ML estimates for materials that may not exist (not calculations):

Pm6Hf4Nb3Ni3Mo2 (Amm2), (010) surface by ML-GGA-PBEsol -> workfunction 3.04 eV
CaLa8Sc7O24(021) surface (P-1) by ML-r2SCAN meta-GGA -> workfunction 5.99 eV
Ir2TlP (P21/c), (010) surface by ML-r2SCAN+rVV10 -> workfunction 4.46 eV
Ti3Te7(0001) surface (R-3m) by ML-r2SCAN+rVV10 -> workfunction 5.06 eV
La3In(0001) surface (R-3m) by ML-r2SCAN meta-GGA -> workfunction 3.02 eV
D019 Mg3Sn(10-12) surface by ML-r2SCAN meta-GGA -> workfunction 3.70 eV
Mg8PdSi2(120) surface (C2/m) by ML-r2SCAN meta-GGA -> workfunction 3.55 eV
MoPd4Ag(110) surface (Pmmm) by ML-r2SCAN meta-GGA -> workfunction 4.88 eV
VTe3(001) surface (P21/m) by ML-r2SCAN+rVV10 -> workfunction 4.79 eV
MnRh3P2(11-20) surface (P6/mmm) by ML-r2SCAN meta-GGA -> workfunction 4.61 eV
CrFeAsN(201) surface (P4/mbm) by ML-r2SCAN meta-GGA -> workfunction 4.54 eV
Sr2CuAlO5(010) surface (Ima2) by ML-r2SCAN meta-GGA -> workfunction 5.66 eV
ThTi2Cr3Si8N (P4/mmm), (113) surface by ML-GGA-PBEsol -> workfunction 4.17 eV
sulphotsumoite (Bi3Te2S), (0001) facet by ML-r2SCAN+D4 -> workfunction 4.66 eV
double perovskite La2NiIrO6(001) surface by ML-r2SCAN+rVV10 -> workfunction 3.32 eV
La2MgPt2Zn3(310) surface (Cm) by ML-r2SCAN meta-GGA -> workfunction 3.41 eV
ScAl4Co3(104) surface (P4/mmm) by ML-r2SCAN meta-GGA -> workfunction 4.43 eV
NbTc4Sb2Mo (Fmmm), (010) surface by ML-r2SCAN meta-GGA -> workfunction 4.37 eV
ScIr4Ga5 (Cmmm), (100) surface by ML-r2SCAN meta-GGA -> workfunction 4.33 eV
Sc3N2S(10-12) surface (P63/mmc) by ML-r2SCAN+rVV10 -> workfunction 3.14 eV
Ge2CuAl(001) surface (P4/mmm) by ML-r2SCAN meta-GGA -> workfunction 4.69 eV
Sc3Pd2Pt (P-3m1), (01-13) surface by ML-r2SCAN meta-GGA -> workfunction 3.52 eV
Ga5Sn5Bi5SbS7(100) surface (C2/m) by ML-r2SCAN+rVV10 -> workfunction 4.46 eV
Y6Be2CoNi3(10-1) surface (C2) by ML-r2SCAN meta-GGA -> workfunction 2.92 eV